Estimates, from a fitted model

For each compound: ML-estimated Debye temperature θ_D [K]; ML-estimated melting temperature [K]; ML-estimated bulk modulus [GPa]; ML-estimated highest zone-centre phonon frequency [cm⁻¹]
BaLi2Cd2Si2 278, 1075, 42, 380
Gd₀.₉₇Dy₀.₀₃FeAsO (space group Cmme) 310, 1751, 90, 490
Si₂C (disilicon carbide) (space group Pbcn) 904, 1952, 160, 820
LuTi0.02Mg0.98Cu4 287, 1189, 100, 290
Cr1 Hf1 Sb1 290, 1827, 120, 240
Ga1 Sm1 Sn1 277, 1435, 64, 200
GeRhS 443, 1430, 140, 410
Os7Ge19SeO19 319, 1295, 90, 670